Approximate values from a learned model (not calculations)

When CeCuCl6 [C2/m, No. 12] is calculated with ML-r2SCAN+rVV10, the hole mass is 4 m_e.
We ran ML-r2SCAN+rVV10 on Zr7F13ClMo2O [P-1] and found that its hole mass is 5 m_e.
When Na3LiFe4Pd4O16 [Pnnm, No. 58] is calculated with ML-r2SCAN, the hole mass is 3.2 m_e.
We ran ML-r2SCAN on Ba3InAl2O8 [C2/m] and found that its hole mass is 3.2 m_e.
When In3Si5ON9 [Pbcm] is calculated with ML-r2SCAN, the hole mass is 1.9 m_e.
We ran ML-r2SCAN on Ga3O4F [C2/m] and found that its hole mass is 4 m_e.
We ran ML-r2SCAN on CsBi(SO4)2 [R-3, No. 148] and found that its hole mass is 9 m_e.
We ran ML-r2SCAN+rVV10 on CaPt4P6 [C2/c, No. 15] and found that its hole mass is 0.4 m_e.
We ran ML-r2SCAN on Y7CdF23 [R-3m, No. 166] and found that its hole mass is 8 m_e.
We ran ML-r2SCAN+rVV10 on TlLiThSe3 [Cmcm, No. 63] and found that its hole mass is 1.0 m_e.
When C6H14N2O10 [P-1, No. 2] is calculated with ML-r2SCAN+rVV10, the hole mass is 9 m_e.
When KH2PO3 [P21/c] is calculated with ML-r2SCAN, the hole mass is 18 m_e.
When HfGeF8 [Cccm, No. 66] is calculated with ML-r2SCAN+rVV10, the hole mass is 7 m_e.
When Ca5Si2As6 [P42/nmc, No. 137] is calculated with ML-r2SCAN+rVV10, the hole mass is 0.6 m_e.
When MgZn2Cl6 [I212121, No. 24] is calculated with ML-r2SCAN+rVV10, the hole mass is 4 m_e.
We ran ML-r2SCAN+rVV10 on (H3O)In(HPO3)2 [P63mc] and found that its hole mass is 3.2 m_e.